Machine-learning estimates, not calculations

{"formula": "rhombohedral RbLaSe2(0001) with a hexagonal TaB2(10-11) overlayer", "xc": "estimated r²SCAN+rVV10", "remark": "this method failed a lab check: work of separation", "work of interfacial separation [J/m²]": 0.33}
{"formula": "hexagonal TaS2(0001) with a cubic Ag(110) overlayer", "xc": "estimated r²SCAN+rVV10", "work of interfacial separation [J/m²]": 1.34}